Formula  Symmetry  System  Theory  Median relaxation time of heat-carrying phonons [ps]
SrNiCo$_2$O$_6$  Cm  300 K  ML-r2SCAN+U  9.5